Estimates for ideal, clean interfaces

crystal	theory	remark	result
zirconium digermanide (021) (Cmcm) on manganese antimonide (10-10) (P6$_{3}$/mmc)	ML-r2SCAN+rVV10	-	work of interfacial separation 1.55 J/m2
selenium(10-10) (P3$_{1}$21) on yttrium tantalate (001) (P2/c)	ML-r2SCAN+rVV10	-	work of interfacial separation 0.38 J/m2
Fd-3m Bi2Ru2O7(111) on Fm-3m LiCl(100)	ML-r2SCAN+rVV10	this method failed a lab check: work of separation	work of interfacial separation 0.41 J/m2
Im-3m Nb(110) on Fm-3m HgF2(110)	ML-r2SCAN+rVV10	this method failed a lab check: work of separation	work of interfacial separation 4.76 J/m2
cobalt chromite (110) (Fd-3m) on strontium hafnate (001) (Pnma)	ML-r2SCAN+rVV10	-	work of interfacial separation 3.09 J/m2
copper(111) bonded to nickel monosilicide (111)	ML-r2SCAN+rVV10	this method has passed no lab check, and failed one on pairs that react	work of separation (WoS) 2.99 J/m2
nickel diantimonide (010) (Pnnm) on BiGaO$_{3}$(001) (Pcca)	ML-r2SCAN+rVV10	this method failed a lab check: work of separation	work of interfacial separation 0.64 J/m2
Pnma Pt2Ge3(001) on Fm-3m AgBr(111)	ML-r2SCAN+rVV10	this method failed a lab check: work of separation	work of interfacial separation 0.85 J/m2